ML estimates for materials that may not exist

CoZrSe (space group P4/nmm) by ML-r2SCAN -> bulk modulus 77 GPa
amorphous Si0.66Al0.18Zr0.16O1.54N0.25 by an ML model of a learned potential -> density 2.87 g/cm³
Co2In2Be3Al (space group P-4m2) by ML-r2SCAN -> formation energy -0.03 eV per atom
(001) ThFe2Si2 surface (space group I4/mmm, no. 139) by ML-r2SCAN -> work function 2.51 eV
CsNdHgS3 (space group Cmcm, no. 63) by ML-r2SCAN+rVV10 -> electron effective mass 0.37 electron masses
SrMg15C8 (space group F-43m, no. 216) by ML-r2SCANh -> formation energy 0.19 eV per atom
(131) K2Sn2Te3 surface (space group C2/m, no. 12) by ML-r2SCAN+rVV10 -> surface energy 0.27 J/m²
Cr3In2SnMo6O22 (space group Pm, no. 6) by ML-r2SCAN+U -> electron effective mass 4.7 electron masses